Crystal & Space group & Functional & Remark & Predicted band gap [eV] \\
\hline
Y2Nd4Si6O21 & C2/m & ML-HSE & 4f levels left out & 6.5 \\
Be$_{4}$HgTe$_{5}$ & P2$_{1}$ & ML-HSE & - & 2.4 \\
SnCd$_{3}$Zn$_{9}$Sb$_{3}$S$_{13}$ & P1 & ML-HSE & - & 0.8 \\
Cd5Tl2Ge5O18 & P21/m & ML-HSE & - & 2.6 \\
Hf3Se2S4 & C2/m & ML-HSE & - & 1.6 \\
Cd$_{2}$AgBS$_{4}$ & I-4 & ML-HSE06+D3 & - & 2.4 \\
VCa$_{3}$O$_{6}$ & Cmc2$_{1}$ & ML-HSE & - & 2.1 \\
VCsSe$_{2}$S & P-1 & ML-HSE & - & 1.2 \\
PaBi$_{3}$Te$_{7}$ & P-1 & an ML model of an optimally tuned hybrid with spin-orbit coupling & - & 0.9 \\
Sn$_{4}$Ga$_{2}$Sr$_{3}$ & C2/m & ML-HSE & - & 0.0 \\
Hg$_{3}$SeS$_{2}$ & Cc & ML-GW (G0W0@HSE06) & - & 0.3 \\
Au$_{6}$Ge$_{7}$Ga$_{3}$In$_{12}$ & C2 & ML-HSE & - & 0.0 \\
SrCsAsS$_{3}$ & P2$_{1}$/c & ML-HSE & - & 3.1 \\
AlLaBa$_{3}$SiO$_{8}$ & P2$_{1}$/m & ML-HSE & - & 5.8 \\
AgInSi2Sb4 & I-4 & ML-HSE06 with spin-orbit coupling & - & 0.4 \\
Bi$_{6}$Ni$_{4}$Sb$_{6}$Te$_{3}$P$_{5}$ & P-42m & ML-HSEsol & - & 0.0 \\
RhSbTe & P213 & ML-HSE & - & 0.8 \\
Tm6MoW2O18 & P-3c1 & ML-HSE & 4f levels left out & 3.5 \\
Ag$_{2}$VO$_{6}$As & C2/m & ML-DD-r²SCANH with spin-orbit coupling & - & 3.8 \\
Tl$_{2}$As$_{2}$ScS$_{6}$ & C2/m & ML-HSE & - & 0.0 \\
NaTl6Cr2RhO11 & R-3m & ML-HSE & - & 2.0 \\
AlYS$_{3}$ & R3m & ML-DD-RSH-CAM with spin-orbit coupling & - & 3.1 \\
AgGaTeS & Cc & ML-DD-r²SCANH with spin-orbit coupling & - & 1.7 \\
Ga$_{3}$Ba$_{3}$SbGe$_{2}$O$_{14}$ & P321 & ML-HSE & - & 4.8 \\